Rough figures, taken from calculations and perturbed at random.

In approximate HSE06 + spin-orbit coupling, the shift of the electron barrier associated with B for Si in plane 2 (site 4, with 1 Ti and 4 Si as neighbours) at a contact of amorphous Ti0.33Si0.67 on Si, sample 1 is about 0.3 eV.
If you need the metastable transition level above valence band (-2/-3) for the Ga_Hf–Ga_Hf pair in ordered Hf0.5Zr0.5O2 (Pc, alloy in an ordered configuration), approximate r2SCAN meta-GGA gives about 4.61 eV.
This section concerns v_Nb-mediated Si_Nb diffusion in bcc Nb, whose solute-vacancy binding energy (positive if they attract) in approximate r2SCAN meta-GGA is about 0.48 eV.
Question: For the v_S–v_Mo pair in 2H-MoS2 (P63/mmc) (remark: a lower state of v_Mo–v_S(-1) may be missing), what is the transition level above valence band (-1/-2) in approximate HSE06 hybrid DFT? Answer: 0.66 eV.
The entry for v_Mo-mediated Ag_Mo diffusion in bcc Mo records the approximate r2SCAN meta-GGA solute-vacancy binding energy (positive if they attract) as about 0.51 eV.
The table lists the approximate r2SCAN+rVV10 work of separation for P-62m SrP (10-10) grown on Pnma GdScO3 (001) as 1.3 J/m².
Note on I4/mmm ZrAl3 (001) grown on P63/mmc Hf (0001): work of separation with approximate r2SCAN+rVV10 is about 4.26 J/m².
Applied to Na_i migration in zircon-type HfSiO4 (charge state +1), approximate r2SCAN meta-GGA gives the upper bound on the migration barrier (in all three dimensions) as about 2.1 eV.
When the C_O–C_O pair in monoclinic ZrO2 (remark: C_O–C_O(+8) has rearranged away from the named sites; C_O–C_O(+8) may not be converged; a level of C_O–C_O may be missing) is treated with approximate r2SCAN meta-GGA, the metastable transition level above valence band (+8/+7) is 0.5 eV.
Using approximate r2SCAN meta-GGA, we find that the activation energy of diffusion for v_Co-mediated Mg_Co diffusion in hcp Co is about 2.5 eV.
